Estimates, from a fitted model

Each compound, then its ML-estimated band gap [eV]
Rb2SnBr5.64I0.36: 2.43
Sn2SbS1.6Se0.4I3: 1.55
La2Se5Zr: 1.08
HoBaPO: 1.68
H2W0.95Te0.05I4O14: 3.40
Ba2Li2O11Ta2W: 3.72
K2Tb2Ti3O10: 3.32
CoCuO4Se2: 2.45
Ga3O12Tb2Yb3: 3.95
Ba2O6.3S0.7V2: 1.94
Cs4H6N3Na3O11: 3.69
O7Pb2S4: 4.02
Sr3SiO0.9S0.1: 0.85
Fe2Mo4Se7 (Imma): 0.31
KBi0.39Sb0.61Te2: 0.42
EuSe0.98S0.02: 2.16
Lu2.7Yb0.3Al5O12: 5.49
BaCuI4O12: 2.43
AlAs2Li3: 1.87
FHg3O5P (P2_1/c): 3.14
Rb0.25K1.75S: 2.45
Ge7NiO24Tm6: 4.64
Ca2H3KO10Se2: 5.05
Se0.08Te0.92Cl4: 2.88